Surrogate-model predictions for materials that may not exist (not calculations):

[ML-r2SCAN meta-GGA] monoclinic LuScPd(110) [Cm]: surface formation energy = 1.32 J/m²
[ML-r²SCAN+U] triclinic Fe2Al2O5(10-2) [P-1]: surface formation energy = 1.04 J/m²
[ML-r2SCAN meta-GGA] orthorhombic ordered Sr0.5Ca0.5CrBiH(001) [Pmma]: surface formation energy = 0.56 J/m²
[ML-r2SCAN meta-GGA] CuGaTeSe [Cc], (110) surface: surface formation energy = 0.40 J/m²
[ML-r2SCAN meta-GGA] orthorhombic CsKSe3(010) [Cmc2_1]: surface formation energy = 0.18 J/m²
[ML-r²SCAN+rVV10] Al3Si4Sb3 [Pm], (201) surface: surface formation energy = 0.91 J/m²
[ML-r2SCAN meta-GGA] cubic La12Ni6Te(100) [Im-3]: surface formation energy = 0.80 J/m²
[ML-r2SCAN meta-GGA] tetragonal Ba3Ti4Al19MoPd3(110) [P4/mmm]: surface formation energy = 1.16 J/m²
[ML-r2SCAN meta-GGA] Ir3Sn5 [P-1], (001) surface: surface formation energy = 1.02 J/m²
[ML-r2SCAN meta-GGA] monoclinic CsAg2GeI6Br(201) [C2/c]: surface formation energy = 0.08 J/m²
[ML-r²SCAN+rVV10] orthorhombic Sr2Bi2Cd(100) [Immm]: surface formation energy = 0.64 J/m²
[ML-r2SCAN meta-GGA] monoclinic CsNiO2(101) [C2/m]: surface formation energy = 0.23 J/m²